# Properties predicted by machine learning for real and hypothetical materials (not first-principles results)

Calculations on As$_2$CaLa (space group No. 1) with ML-r²SCAN yield a ΔH$_f$ of -1.49 eV atom⁻¹. With ML-r²SCAN, we obtain for BHfPd$_2$ (space group No. 59) a ΔH$_f$ of -0.65 eV atom⁻¹. Calculations on BiSb$_2$Sc$_6$Te$_3$ (space group No. 12) with ML-r2SCAN+rVV10 yield a ΔH$_f$ of -1.22 eV atom⁻¹. With ML-r²SCAN, we obtain for Ca$_4$HfPt$_3$ (space group No. 25) a ΔH$_f$ of -0.84 eV atom⁻¹.